Neural-network predictions for materials that may not exist (not simulated directly).

1. PuNp2S6 (space group No. 71): ML-r2SCAN and r2SCAN+rVV10 electronic dielectric constant 11.1
2. KMoO3F (space group P-6): ML-r2SCAN meta-GGA high-frequency dielectric constant ε_∞ (r2SCAN) 3.03
3. Ag12In4AlB7Se24 (space group No. 1): ML-HSE06 hybrid DFT electronic dielectric constant 6.89
4. NbIn2LiN4 (space group No. 7): ML-r2SCAN meta-GGA electronic dielectric constant 6.24
5. Mn4NaK3Se8O24 (space group No. 15): ML-HSE06 hybrid DFT electronic dielectric constant 3.14
6. C17H18O (space group No. 2): ML-r2SCAN meta-GGA high-frequency dielectric constant ε_∞ (r2SCAN) 2.88
7. WAc2NaO6 (space group No. 107): ML-HSE06 hybrid DFT electronic dielectric constant 4.06
8. Mg6Ge9N16 (space group No. 1): ML-r2SCAN meta-GGA electronic dielectric constant 4.67
9. Ba2SrAl4SO12 (space group P21): ML-r2SCAN meta-GGA electronic dielectric constant 2.77
10. TlBO2 (space group No. 71): ML-r2SCAN and r2SCAN+rVV10 electronic dielectric constant 3.94
11. CdBiI (space group No. 11): ML-HSE06 hybrid DFT electronic dielectric constant 8.4
12. ZnHfSr14P7F13 (space group No. 227): ML-HSE06 hybrid DFT electronic dielectric constant 4.43
13. BaZr3O4F6 (space group No. 225): ML-HSE06 hybrid DFT electronic dielectric constant 3.37
14. Ca5P3O12I (space group No. 11): ML-r2SCAN meta-GGA electronic dielectric constant 3.01
15. Cu2BeGeO4 (space group I-4): ML-r2SCAN meta-GGA high-frequency dielectric constant ε_∞ (r2SCAN) 5.17
16. Zn4CdSe5 (space group No. 1): ML-r2SCAN meta-GGA high-frequency dielectric constant ε_∞ (r2SCAN) 6.40
17. AlNi2Ag2BiF12 (space group Pmc21): ML-r2SCAN+U and HSE06 electronic dielectric constant 2.56
18. KScSbPS7 (space group Fdd2): ML-HSE06 hybrid DFT electronic dielectric constant 4.83
19. GaLa3N4 (space group No. 26): ML-r2SCAN meta-GGA high-frequency dielectric constant ε_∞ (r2SCAN) 7.72
20. K2TePb5W3O20 (space group No. 14): ML-HSE06, on the structure from r2SCANh high-frequency dielectric constant (HSE06) 4.43
21. Cu2CdSiTe2Se2 (space group Fmm2): ML-r2SCAN meta-GGA high-frequency dielectric constant ε_∞ (r2SCAN) 9.7
22. Mo2Sb2O11 (space group No. 155): ML-r2SCAN and r2SCAN+rVV10 electronic dielectric constant 3.48
23. Ti6CaSe13 (space group No. 12): ML-r2SCANh electronic dielectric constant 12.4
24. Hg2AsPCl14 (space group No. 115): ML-r2SCAN meta-GGA electronic dielectric constant 3.21
25. Ga3O7As (space group No. 160): ML-HSE06 hybrid DFT electronic dielectric constant 3.27
26. ScAg5Sr2S6 (space group No. 12): ML-r2SCAN meta-GGA electronic dielectric constant 6.85
27. Mg2CaSr3Ba2Si4O16 (space group No. 6): ML-HSE06 hybrid DFT electronic dielectric constant 3.01
28. Bi5Na5S6O4 (space group No. 166): ML-HSE06 hybrid DFT electronic dielectric constant 7.12
29. ScBi3S6 (space group No. 11): ML-r2SCAN meta-GGA high-frequency dielectric constant ε_∞ (r2SCAN) 10.6
30. Li2Ni31O32 (space group R-3m): ML-HSE06 hybrid DFT electronic dielectric constant 4.93
31. Ba2Ge2AsP3 (space group No. 5): ML-r2SCANh electronic dielectric constant 9.0
32. SnSr2O2Se2 (space group No. 12): ML-HSE06 hybrid DFT electronic dielectric constant 5.07